GeO₈Sn₆ (P6₃mc) by ML-r2SCAN meta-GGA => conduction-band effective mass 0.61 m₀